Machine-learning estimates, not calculations

{"formula": "4H-silicon carbide", "case": "Ba-for-Si substitution next to a H-for-Si substitution", "xc": "estimated hybrid DFT (HSE06)", "remark": "shallow levels aren't counted", "transition level above valence band (-3/-4) [eV]": 2.99}
{"formula": "HfO2", "sg": "P21/c", "case": "W migration by the interstitial mechanism, monoclinic, charge +6", "xc": "ML-predicted DFT (r2SCAN)", "migration barrier [eV]": 2.54}
{"formula": "theta-aluminum oxide", "case": "Nb-for-Al substitution next to a P-for-O substitution", "xc": "ML-hybrid DFT (HSE06)", "binding energy (positive if they attract) (Nb_Al(+2) + P_O(0) → Nb_Al–P_O(+2)) [eV]": 0.6}
{"formula": "copper(I) oxide", "sg": "Pn-3m", "case": "Ge-for-Cu substitution next to a Na-for-Cu substitution", "xc": "estimated hybrid DFT (HSE06)", "remark": "shallow levels aren't counted", "transition level above valence band (0/-1) [eV]": 1.92}
{"formula": "wurtzite GaN", "sg": "P63mc", "case": "Mn on Ga's site next to Mn on Ga's site", "xc": "ML-hybrid DFT (HSE06)", "remark": "shallow levels aren't counted", "transition level above valence band (0/-1) [eV]": 1.69}
{"formula": "C-type yttria", "case": "C-for-O substitution next to a Na-for-Y substitution", "xc": "ML-hybrid DFT (HSE06)", "remark": "shallow levels aren't counted", "transition level above valence band (+4/+2) [eV]": 2.44}
{"formula": "zinc(II) selenide", "case": "Ca-for-Zn substitution next to a N interstitial", "xc": "estimated hybrid DFT (HSE06)", "binding energy (positive if they attract) (Ca_Zn(0) + N_i(-1) → Ca_Zn–N_i(-1)) [eV]": 0.29}
{"formula": "anatase titania", "case": "W-for-Ti substitution next to a N interstitial", "xc": "estimated hybrid DFT (HSE06)", "binding energy (positive if they attract) (W_Ti(0) + N_i(-1) → W_Ti–N_i(-1)) [eV]": 0.42}
{"formula": "aluminum nitride", "case": "Li-for-Al substitution next to a Mn-for-Al substitution", "xc": "ML-estimated hybrid DFT (HSE06)", "binding energy (positive if they attract) (Li_Al(0) + Mn_Al(+2) → Li_Al–Mn_Al(+2)) [eV]": 0.47}
{"formula": "magnesia", "case": "vacancy-mediated Te diffusion on the O sublattice, doubly negative", "xc": "ML-predicted DFT (r2SCAN)", "migration barrier [eV]": 5.02}
{"formula": "aluminum arsenide", "case": "vacancy-mediated Ta diffusion on the Al sublattice, singly negative", "xc": "ML-hybrid DFT (HSE06)", "migration barrier [eV]": 2.04}
{"formula": "silicon", "case": "substitutional B next to substitutional Cu", "xc": "estimated hybrid DFT (HSE06)", "remark": "shallow levels aren't counted", "transition level above valence band (+1/0) [eV]": 0.02}
{"formula": "beta-gallium(III) oxide", "sg": "C2/m", "case": "Ti-for-Ga substitution next to a Be interstitial", "xc": "surrogate hybrid DFT (HSE06)", "binding energy (positive if they attract) (Ti_Ga(0) + Be_i(+2) → Ti_Ga–Be_i(+2)) [eV]": 0.03}
{"formula": "ordered Hf0.5Zr0.5O2", "sg": "Pc", "case": "Al-for-Hf substitution next to a S-for-O substitution, atomically ordered alloy", "xc": "ML-predicted hybrid DFT (HSE06)", "binding energy (positive if they attract) (Al_Hf(-1) + S_O(0) → Al_Hf–S_O(-1)) [eV]": 1.08}
{"formula": "SiO2", "sg": "P3221", "case": "Cu migration by the interstitial mechanism, α-quartz, charge 0", "xc": "ML-DFT (r2SCAN)", "migration barrier [eV]": 0.14}
{"formula": "monoclinic zirconium dioxide", "sg": "P21/c", "case": "Ba-for-Zr substitution next to a Cu interstitial", "xc": "ML-predicted hybrid DFT (HSE06)", "binding energy (positive if they attract) (Ba_Zr(-1) + Cu_i(+2) → Ba_Zr–Cu_i(+1)) [eV]": 0.74}